ML-HSE06 hybrid DFT predicts that a native O interstitial (O_i) in MgO3Si (C2/c, #15) (remark: further charges may be stable) has a donor level (+1/0) above E_v of 0.81 eV.
ML-r²SCAN+rVV10 with HSE06 band edges gives a P4/mbm Mo3B2(100)/P6_3/mmc lithium peroxide (10-12) Schottky contact (remark: this method failed a lab check) an electron injection barrier of 1.99 eV.
ML-r²SCAN+D4 predicts that a neutral P-site vacancy (V_P) in Li2HfP2 (lithium hafnium phosphide) (P-3m1, #164) (P-rich) has a formation enthalpy of 3.10 eV.
ML-r²SCAN+rVV10 gives P2_1/m Zn3Mo2O9(001) on a P6_3/mmc molybdenum ditelluride (0001) substrate (remark: this method failed a lab check) a work of separation (WoS) of 0.35 J m⁻².